# Machine-learning estimates (not first-principles results)

With an ML model of a dielectric-dependent hybrid+SOC, we obtain for the junction between AgTaO3 and CaTiO3 on AgNbO3(001) (remark: this method failed a lab check) a ΔE_v (first layer relative to the second layer) of 0.5 eV. Calculations on β-Al1.5In0.5O3/β-Al0.5Ga1.5O3 on β-Al0.25Ga1.75O3(001) with an ML model of a dielectric-dependent hybrid+SOC (remark: this method failed a lab check) yield a ΔE_v (first layer relative to the second layer) of -0.3 eV.